Machine-learning estimates, not calculations

{"formula": "P4/mmm TaRu(110)/P2₁/m Nb₂Se₃(10-1) stack", "xc": "surrogate r2SCAN+rVV10", "separation work [J/m2]": 1.88}
{"formula": "Im-3m V(110)/Ibam SiSe₂(010) stack", "xc": "surrogate r2SCAN+rVV10", "remark": "this method failed a lab check: work of separation", "separation work [J/m2]": 2.64}
{"formula": "Pm-3m NiAl(110)/P4/nmm AgLaOS(001) stack", "xc": "surrogate r2SCAN+rVV10", "remark": "this method failed a lab check: work of separation", "separation work [J/m2]": 1.76}
{"formula": "I4/m Ti₅Se₄(110)/P6₃/mmc Tm(10-10) stack", "xc": "surrogate r2SCAN+rVV10", "separation work [J/m2]": 1.93}
{"formula": "Pm-3m LaAlO3(110) on Pnma LaFeO3(100)", "xc": "surrogate r2SCAN+rVV10", "separation work [J/m2]": 3.5}
{"formula": "I4/mcm V₅Si₃(101)/P4₂/mnm RuO₂(101) stack", "xc": "surrogate r2SCAN+rVV10", "separation work [J/m2]": 4.43}
{"formula": "Pm-3m Rb₃AuO(110)/I4/mcm TlInSe₂(110) stack", "xc": "surrogate r2SCAN+rVV10", "separation work [J/m2]": 0.64}
{"formula": "P-6m2 WN(0001) on Pm-3m TbHg(111)", "xc": "surrogate r2SCAN+rVV10", "separation work [J/m2]": 4}
{"formula": "Fd-3m LuRh2(100) on F-43m ZnS(110)", "xc": "surrogate r2SCAN+rVV10", "remark": "this method failed a lab check: work of separation", "separation work [J/m2]": 1.92}
{"formula": "P6₃/mmc Ti(0001)/R-3m RbHoS₂(0001) stack", "xc": "surrogate r2SCAN+rVV10", "remark": "this method failed a lab check: work of separation", "separation work [J/m2]": 0.36}
{"formula": "C2/m Ta₂Te₃(20-1)/Fm-3m Co(110) stack", "xc": "surrogate r2SCAN+rVV10", "separation work [J/m2]": 1.3}
{"formula": "I4/mmm La₂BiO₂(103)/P6₃/mmc Ti₂AlC(0001) stack", "xc": "surrogate r2SCAN+rVV10", "separation work [J/m2]": 2.62}
{"formula": "P4₂/mnm CoGa₃(111)/P-3m1 Sb₂Te(0001) stack", "xc": "surrogate r2SCAN+rVV10", "separation work [J/m2]": 0.91}
{"formula": "P-31m PbSb₂O₆(11-20)/Fm-3m HfO₂(111) stack", "xc": "surrogate r2SCAN+rVV10", "separation work [J/m2]": 1.78}
{"formula": "Pnma ZrPtGe(001) on P21/m PbTi3O7(001)", "xc": "surrogate r2SCAN+rVV10", "remark": "this method failed a lab check: work of separation", "separation work [J/m2]": 2.06}
{"formula": "I4/mcm Mo₂B(211)/I4/mmm TiGa₃(101) stack", "xc": "surrogate r2SCAN+rVV10", "separation work [J/m2]": 3.89}
{"formula": "Immm Li2PdO2(011) on Ia-3 In2O3(110)", "xc": "surrogate r2SCAN+rVV10", "separation work [J/m2]": 1.51}
{"formula": "Pm-3m Ba₃SnO(110)/Fd-3m Si(110) stack", "xc": "surrogate r2SCAN+rVV10", "remark": "this method failed a lab check: work of separation", "separation work [J/m2]": 1.61}
{"formula": "P-3m1 Nd₂O₂Se(01-11)/P6₃mc AlN(10-10) stack", "xc": "surrogate r2SCAN+rVV10", "separation work [J/m2]": 1.44}
{"formula": "Im-3 CoSb3(110) on I-42d CuInTe2(110)", "xc": "surrogate r2SCAN+rVV10", "separation work [J/m2]": 1.2}
{"formula": "Pm-3m ZrIr₃(100)/Pm-3m HfRu(111) stack", "xc": "surrogate r2SCAN+rVV10", "separation work [J/m2]": 5}
{"formula": "Pn-3m SiC₂N₄(111)/F-43m InSb(111)A stack", "xc": "surrogate r2SCAN+rVV10", "separation work [J/m2]": 0.96}
{"formula": "Cc Cu₂SiSe₃(010)/Pnma Sb₂S₃(100) stack", "xc": "surrogate r2SCAN+rVV10", "separation work [J/m2]": 0.34}
{"formula": "Pnma Ni₂Si(001)/Im-3m Mo(110) stack", "xc": "surrogate r2SCAN+rVV10", "separation work [J/m2]": 4.89}